ML-HSE06 with spin–orbit coupling gives the InP/In0.75Ga0.25As0.625P0.375 heterojunction, (110) orientation, at the in-plane lattice constant of In0.5625Ga0.4375P (remark: this method failed a lab check) a conduction band discontinuity ΔEc (positive if higher in the second layer) of -0.17 eV.